O3Ru3Pt2 in P-6m2 by ML-r²SCAN => plasma frequency 5.1 eV
RuTi4 in R-3m by ML-r²SCAN => plasma frequency 3.3 eV